Neither calculated nor measured, every value below is a machine-learned model's estimate of what the named method would find. Some random noise has been added.

Applied to sodium replacing silicon paired with vanadium replacing germanium in zincblende Si0.5Ge0.5 (alloy with ordered site occupancy), ML-HSE gives the binding energy (positive if they attract) (between neutral defects) as 2.6 eV.
In ML-HSE, the pair binding energy (positive if bound) for neutral defects associated with the vanadium interstitial neighboring the Ta interstitial in InGaZnO4 (IGZO) (P2/m, ordered mixed crystal) is about 0.30 eV.
ML-HSE binding energy E_b for neutral defects (positive means attraction) for a vacancy–B defect pair (V_O–Bᵢ) in B4 ZnO: 1.5 eV.
With the ML-HSE functional, the binding energy (positive if they attract) (between neutral defects) for an O atom occupying a C lattice site complexed with a Na interstitial defect (O_C–Na_i) in zinc-blende SiC works out to 2.4 eV.
